Surrogate-model predictions for possibly hypothetical materials

non-crystalline Al21.3Si20.5O29.1N29.1; ML-r2SCAN+rVV10 (remark: a learned potential made the glass); volumetric mass density 2.98 g/cm3
non-crystalline silicon-arsenic (82 at.% Si and 18 at.% As); ML-r2SCAN+rVV10 (remark: a learned potential made the glass); volumetric mass density 3.62 g/cm3
a-SiO2-TiO2-GeO2 (molar ratio 87:9:4); ML-r2SCAN+rVV10 (remark: a learned potential made the glass); volumetric mass density 2.34 g/cm3
amorphous cobalt-tantalum-zirconium-iron (39 at.% Co, 29 at.% Ta, 21 at.% Zr and 11 at.% Fe); ML-r2SCAN meta-GGA (remark: a learned potential made the glass); volumetric mass density 10.94 g/cm3
non-crystalline W-Hf-Si-O (cation ratio W:Hf:Si = 43:42:15); ML-r2SCAN+rVV10 (remark: a learned potential made the glass); volumetric mass density 6.18 g/cm3
amorphous Ta91Hf5Ti4 oxide; ML-r2SCAN+rVV10 (remark: a learned potential made the glass); volumetric mass density 7.47 g/cm3
amorphous Co77B14Ta9; ML-r2SCAN meta-GGA (remark: a learned potential made the glass); volumetric mass density 9.83 g/cm3
non-crystalline Ca/Al/B-doped SiO2 (5 cation % Ca, 5 cation % Al and 2 cation % B); ML-r2SCAN+rVV10 (remark: a learned potential made the glass); volumetric mass density 2.27 g/cm3
non-crystalline magnesium-indium-arsenic-tellurium (23 at.% Mg, 9 at.% In, 19 at.% As and 49 at.% Te); ML-r2SCAN+rVV10 (remark: a learned potential made the glass); volumetric mass density 4.96 g/cm3
non-crystalline tantalum-tellurium-selenium (26 at.% Ta, 55 at.% Te and 19 at.% Se); ML-r2SCAN+rVV10 (remark: a learned potential made the glass); volumetric mass density 6.85 g/cm3
amorphous Co25Ni22Fe33B20; ML-r2SCAN meta-GGA (remark: a learned potential made the glass); volumetric mass density 7.93 g/cm3
non-crystalline Al-Ca-Si-O (cation ratio Al:Ca:Si = 50:29:21); ML-r2SCAN+rVV10 (remark: a learned potential made the glass); volumetric mass density 2.85 g/cm3
amorphous cobalt-zirconium-phosphorus (72 at.% Co, 20 at.% Zr and 8 at.% P); ML-r2SCAN meta-GGA (remark: a learned potential made the glass); volumetric mass density 8.03 g/cm3
non-crystalline Sn-P-O (cation ratio Sn:P = 63:37); ML-r2SCAN+rVV10 (remark: a learned potential made the glass); volumetric mass density 4.87 g/cm3
non-crystalline Si-Ca-Ge-O (cation ratio Si:Ca:Ge = 61:33:6); ML-r2SCAN+rVV10 (remark: a learned potential made the glass); volumetric mass density 2.75 g/cm3
amorphous Ge85Co15 oxide; ML-r2SCAN+rVV10 (remark: a learned potential made the glass); volumetric mass density 3.79 g/cm3